Machine-learning estimates, not calculations

Ca on Hf's site next to Na on Hf's site in HfO2 [Pca21] was studied in ML-estimated HSE06 (remark: shallow levels aren't counted), where its (−1/−3) level relative to the valence band maximum equals 1.54 eV.
Within ML-HSE06, N_{i}–H_{Si} in 4H-carborundum [P63mc] is found to have an association energy (H_{Si}′ + N_{i}• ⇌ (H_{Si}–N_{i})×, positive means attraction) of 4 eV.